ML estimates for possibly hypothetical materials (not simulated directly):

ML-r²SCAN+rVV10 with HSE06 band edges gives a ZrN (100) contact to single-layer HfSe2 (remark: this method failed a lab check) an n-type SBH of 0.13 eV. ML-r²SCAN+rVV10 with HSE06 band edges gives monolayer MoSi2N4 on Td-WTe2 (remark: this method failed a lab check) an n-type SBH of 0.95 eV. ML-r²SCAN+rVV10 with HSE06 band edges predicts that a RhTe2 contact to single-layer SnSe2 (remark: this method failed a lab check) has an n-type SBH of 0.17 eV. ML-r²SCAN+rVV10 with HSE06 band edges gives a Cd (0001) contact to single-layer Bi2Te3 (remark: this method failed a lab check) an n-type SBH of -0.80 eV. ML-r²SCAN+rVV10 with HSE06 band edges predicts that a Sb (0001) contact to single-layer PdS2 (remark: this method failed a lab check) has an n-type SBH of 0.47 eV. ML-r²SCAN+rVV10 with HSE06 band edges predicts that a TaN (100) contact to single-layer WSSe (Se side down) (remark: this method failed a lab check) has an n-type SBH of 0.43 eV. ML-r²SCAN+rVV10 with HSE06 band edges predicts that monolayer GaS on Sc(0001) (remark: this method failed a lab check) has an n-type SBH of 1.62 eV. ML-r²SCAN+rVV10 with HSE06 band edges predicts that monolayer h-BN on In(101) (remark: this method failed a lab check) has an n-type SBH of 2.52 eV. ML-r²SCAN+rVV10 with HSE06 band edges gives monolayer ZrNCl on Cu3Au(111) (remark: this method failed a lab check) an n-type SBH of 0.23 eV. ML-r²SCAN+rVV10 with HSE06 band edges gives a Td-WTe2 contact to single-layer ZrS2 (remark: this method failed a lab check) an n-type SBH of 0.26 eV. ML-r²SCAN+rVV10 with HSE06 band edges gives a Td-MoTe2 contact to single-layer SnO (remark: this method failed a lab check) an n-type SBH of 2.51 eV. ML-r²SCAN+rVV10 with HSE06 band edges predicts that monolayer MoSSe (Se side down) on Mo(100) (remark: this method failed a lab check) has an n-type SBH of 0.82 eV. ML-r²SCAN+rVV10 with HSE06 band edges predicts that an Ag (110) contact to single-layer GeSe (remark: this method failed a lab check) has an n-type SBH of 0.74 eV. ML-r²SCAN+rVV10 with HSE06 band edges predicts that monolayer HfSe2 on Pt3Sn(111) (remark: this method failed a lab check) has an n-type SBH of 0.32 eV. ML-r²SCAN+rVV10 with HSE06 band edges predicts that a Nb (100) contact to single-layer GaS (remark: this method failed a lab check) has an n-type SBH of 1.71 eV. ML-r²SCAN+rVV10 with HSE06 band edges gives monolayer MoSi2N4 on Sb(01-12) (remark: this method failed a lab check) an n-type SBH of 0.47 eV. ML-r²SCAN+rVV10 with HSE06 band edges gives an As (0001) contact to single-layer PdSe2 (remark: this method failed a lab check) an n-type SBH of 0.87 eV. ML-r²SCAN+rVV10 with HSE06 band edges gives a NbN (100) contact to single-layer PdSe2 (remark: this method failed a lab check) an n-type SBH of 0.85 eV. ML-r²SCAN+rVV10 with HSE06 band edges predicts that a Fe (110) contact to single-layer phosphorene (remark: this method failed a lab check) has an n-type SBH of 0.60 eV. ML-r²SCAN+rVV10 with HSE06 band edges gives monolayer Sb2Te3 on AuAl2(111) (remark: this method failed a lab check) an n-type SBH of -0.37 eV. ML-r²SCAN+rVV10 with HSE06 band edges predicts that monolayer Bi2Se3 on Au(111) (remark: this method failed a lab check) has an n-type SBH of -0.69 eV. ML-r²SCAN+rVV10 with HSE06 band edges predicts that a CoSi2 (110) contact to single-layer WSe2 (remark: this method failed a lab check) has an n-type SBH of 0.86 eV. ML-r²SCAN+rVV10 with HSE06 band edges predicts that a TaS2 contact to single-layer phosphorene (remark: this method failed a lab check) has an n-type SBH of 1.36 eV. ML-r²SCAN+rVV10 with HSE06 band edges predicts that monolayer SnSe2 on NiSi2(111) (remark: this method failed a lab check) has an n-type SBH of 0.02 eV.